Estimated by a model fitted to DFT

crystal; system; method; remark; transition level above valence band (-1/-2) [eV]
bulk 2H-MoS2; 1NN complex of Ca at a site normally held by Mo with W at a site normally held by Mo; estimated HSE06; shallow levels aren't counted; 0.59